A fitted model's guesses for real and hypothetical materials (not simulated directly)

1L BiOCl supported on Ga(010); ML-r2SCAN+rVV10; energy per unit area to separate the interface into unrelaxed slabs: 0.2 J/m2
1L WSi2N4 supported on Ti2CCl2; ML-r2SCAN+rVV10; energy per unit area to separate the interface into unrelaxed slabs: 0.3 J/m2